Within ML-HSE06, SrCa(O2)2 [P4/mmm, tetragonal] is found to have an optical permittivity ε_opt of 3.0.
Within ML-r2SCAN+rVV10, an AgLiMgSnTe4(010) slab [Pc, monoclinic] is found to have an ionization potential of 5.6 eV.
the β-(Bi0.125Ga0.875)2O3/β-Al0.5In0.5GaO3 interface, coherently strained to (010)-oriented β-AlGaO3 was studied in an ML model of a dielectric-dependent hybrid + SOC (remark: this method failed a lab check), where its conduction band discontinuity ΔEc (positive if higher in β-Al0.5In0.5GaO3) equals 0.0 eV.
Within ML-r2SCAN+rVV10, KRbWS4 [P2_1/m, monoclinic] is found to have a conduction-band effective mass of 1.5 m_e.
a-Si0.8Ta0.2O1.5N0.4 was studied in an ML model of a learned potential, where its density ρ equals 3.5 g/cm³.
VB2/CdSe(000-1) was studied in ML-r2SCAN, where its specific interfacial energy equals 1.4 J m-2.
a Na2Sn2Se3(510) slab [C2/c, monoclinic] was studied in ML-r2SCAN+rVV10, where its E_surf equals 0.3 J m-2.
Within ML-HSE06 + SOC, the InAlSb (In fraction 0.375)/InAlSb (In fraction 0.5) interface, coherently strained to (001)-oriented In0.1875Al0.8125Sb (remark: this method failed a lab check) is found to have a valence band discontinuity ΔEv (positive if higher in In0.375Al0.625Sb) of -0.1 eV.
Be2GaPN4 [Pmn2_1, orthorhombic] was studied in an ML model of a calculation of effective masses (r2SCAN on HSE06's structure, without spin-orbit coupling), where its direction-averaged hole mass equals 1.3 m_e.
Zr3Ti3FeAs [Pm-3, cubic] was studied in ML-r2SCAN, where its intraband plasma frequency equals 2.4 eV.
Within ML-HSE06, In4CCl6 [Pbam, orthorhombic] is found to have a predicted E_gap of 2.2 eV.
Within ML-r2SCAN, CdSnSbP [Cc, monoclinic] is found to have a rigidity modulus of 25 GPa.